Pd3Ni2(105) surface (space group I4/mmm) / an ML model of the study of adsorption in HSE06+D4 (starting from r²SCAN's structures) / ΔE_H* (HSE06+D4) -0.7 eV
Zn3GaN3(10-14) surface (space group R3m) / ML-r²SCAN / DFT-r2SCAN NH3 adsorption energy -1.2 eV
Zn2SnSiN4(010) surface (space group Pmn21) / ML-r²SCAN / r²SCAN ΔE_ads(S) 0.1 eV
Ti2V4C5(010) surface (space group C2/m) / an ML model of the study of adsorption in HSE06+D4 (starting from r²SCAN's structures) / ΔE_Cl* (HSE06+D4) -2.1 eV
Tb4Zn3Al(010) surface (space group Pmmm) / an ML model of the study of adsorption in HSE06 (starting from r²SCAN's structures) / hybrid-DFT (HSE06) adsorption energy for *H -0.8 eV
Ga5CoRu4Pt3(211) surface (space group P4) / ML-r²SCAN / DFT-r2SCAN CO adsorption energy -2.4 eV
BaTi8TeGa26AlO5(001) surface (space group Amm2) / ML-RPBE / adsorption energy of atomic hydrogen at the GGA-RPBE level -0.1 eV
CaAgSi2(101) surface (space group Pnma) / ML-RPBE / adsorption energy of atomic chlorine at the GGA-RPBE level -2.0 eV
NbRhTe2 (space group P21/c), (010) surface / ML-RPBE / adsorption energy of atomic hydrogen at the GGA-RPBE level 0.3 eV
TaZnCoMoW4(101) surface (space group P21/m) / ML-RPBE / adsorption energy of atomic hydrogen at the GGA-RPBE level -0.8 eV
MgSc4MnTePt3(001) surface (space group Pnma) / ML-RPBE / CO adsorption energy using the revised PBE functional of Hammer, Hansen and Nørskov -1.0 eV
Cs2Ni2Au(12-32) surface (space group R-3m) / ML-r²SCAN / r²SCAN ΔE_ads(O) -0.6 eV
La10Al16In5Sn24(120) surface (space group Fmm2) / ML-RPBE / adsorption energy of atomic hydrogen at the GGA-RPBE level -0.2 eV
CaTi4C2Sb3 (space group R-3m), (10-110) surface / an ML model of the study of adsorption in HSE06 (starting from r²SCAN's structures) / hybrid-DFT (HSE06) adsorption energy for *Cl -1.9 eV
Ho6Tl2C(111) surface (space group Fm-3m) / ML-RPBE / adsorption energy of atomic nitrogen at the GGA-RPBE level -2.5 eV
ErNiSi2 (space group Cmcm), (010) surface / ML-RPBE / adsorption energy of atomic nitrogen at the GGA-RPBE level -0.9 eV
HfFeAl(120) surface (space group Amm2) / ML-RPBE / CO adsorption energy using the revised PBE functional of Hammer, Hansen and Nørskov -2.0 eV
BeZn2Ti3As6 (space group Fdd2), (010) surface / ML-RPBE / CO adsorption energy using the revised PBE functional of Hammer, Hansen and Nørskov -0.8 eV
ReAg5Sc3Sb3As6 (space group P-3), (10-11) surface / ML-r²SCAN / r²SCAN ΔE_ads(H) -0.3 eV
La2NiCu2(221) surface (space group Cmcm) / an ML model of the study of adsorption in HSE06+D4 (starting from r²SCAN's structures) / ΔE_H* (HSE06+D4) -0.9 eV
Po3Te (space group Pm), (101) surface / ML-RPBE / adsorption energy of atomic hydrogen at the GGA-RPBE level 0.5 eV
ZnPt2Ge12Au21(0001) surface (space group P-3m1) / ML-r²SCAN / DFT-r2SCAN CO adsorption energy -0.4 eV
CoLa2Bi3(001) surface (space group Cmcm) / ML-r²SCAN / DFT-r2SCAN H2O adsorption energy -0.7 eV
LiFeGe(001) surface (space group P4/nmm) / ML-RPBE / adsorption energy of atomic hydrogen at the GGA-RPBE level 0.3 eV